Estimated by a model fitted to DFT

formula; functional; remark; work of separation W_sep [J m⁻²]
MgAg(110) [Pm3̄m]/BaSe₃(101) [P4̄2₁m]; estimated r²SCAN+rVV10; this method failed a lab check: work of separation; 1.41
MoC(101̄0) [P6̄m2]/ScGe₂(010) [Cmcm]; estimated r²SCAN+rVV10; -; 3.19
CrB₄(101) [Pnnm]/TbN(100) [Fm3̄m]; estimated r²SCAN+rVV10; this method failed a lab check: work of separation; 1.97
LiGa(110) [Fd3̄m]/LaZn(110) [Pm3̄m]; estimated r²SCAN+rVV10; -; 1.65
Ta₂Te₃(201̄) [C2/m]/Pt₂Ge₃(100) [Pnma]; estimated r²SCAN+rVV10; -; 1.03
HfB₂(0001) [P6/mmm]/ZrNi₃(0001) [P6₃/mmc]; estimated r²SCAN+rVV10; -; 5.63
TaSi₂(0001) [P6₄22]/Pt₃Si(110) [C2/m]; estimated r²SCAN+rVV10; -; 3.97
Pm-3m FeRh(111) on R-3m GaGeTe(0001); estimated r²SCAN+rVV10; this method failed a lab check: work of separation; 1.01
NbGa₃(112) [I4/mmm]/LaTe(100) [Fm3̄m]; estimated r²SCAN+rVV10; -; 1.55
TmTl(111) [Pm3̄m]/Si₃Ge(210) [P4̄m2] [diamond structure (310)]; estimated r²SCAN+rVV10; this method failed a lab check: work of separation; 2.64
Pmmn Cu3Ge(100) on P63/mmc Os(10-10); estimated r²SCAN+rVV10; -; 4.44
FePd(001) [P4/mmm]/V₃Ge(100) [Pm3̄n]; estimated r²SCAN+rVV10; -; 5.38